Output of a DFT surrogate for materials that may not exist (not first-principles results):

compound  method  remark  work of separation [J/m²]
cubic FeNi$_3$ (100) grown on trigonal TiS$_2$ (0001)  ML-r2SCAN+rVV10  this method failed a lab check  2.17
rhombohedral CuInO$_2$ (01$\bar{1}$2) grown on trigonal TiS$_2$ (0001)  ML-r2SCAN+rVV10  this method failed a lab check  0.64
rock-salt TbAs (100) grown on cubic MgSe (100)  ML-r2SCAN+rVV10  this method failed a lab check  0.74
Fm-3m MgO(100) on R-3m RbErS2(0001)  ML-r2SCAN+rVV10  this method failed a lab check  0.13
Im-3m V(100) on P63/mmc SrCuAs(0001)  ML-r2SCAN+rVV10  this method failed a lab check  1.25
tetragonal SrWO$_4$ (101) grown on tetragonal HfO$_2$ (101)  ML-r2SCAN+rVV10  this method failed a lab check  0.91
hexagonal WS$_2$ (0001) grown on CaCu5-type YCo$_5$ (0001)  ML-r2SCAN+rVV10  this method failed a lab check  1.51
hexagonal CrSi$_2$ (10$\bar{1}$0) grown on orthorhombic GeSe (001)  ML-r2SCAN+rVV10  this method failed a lab check  1.75
hexagonal WC (10$\bar{1}$0) grown on cubic YMg (100), coincidence cell 2  ML-r2SCAN+rVV10  this method failed a lab check  3.66
α-Ti$_3$AlC$_2$ (0001) grown on orthorhombic Cu$_3$Sn (001)  ML-r2SCAN+rVV10  this method failed a lab check  3.61
P63/mmc Hf(0001) on Im-3 CoSb3(110)  ML-r2SCAN+rVV10  this method failed a lab check  3.06
cubic SiGe (110) grown on orthorhombic InVO$_4$ (011)  ML-r2SCAN+rVV10  this method failed a lab check  1.59
hexagonal MoC (10$\bar{1}$0) grown on rhombohedral AlF$_3$ (0001)  ML-r2SCAN+rVV10  this method failed a lab check  0.53
tetragonal Ga$_2$AsP (100) [zincblende (110)] grown on triclinic In$_4$Sn$_3$O$_{12}$ (100)  ML-r2SCAN+rVV10  this method failed a lab check  1.31
cubic LiCl (100) grown on β-Ta$_2$N (11$\bar{2}$$\bar{1}$)  ML-r2SCAN+rVV10  this method failed a lab check  0.85
Cmcm ScSi(010) on P-3m1 La2O3(0001)  ML-r2SCAN+rVV10  this method failed a lab check  1.22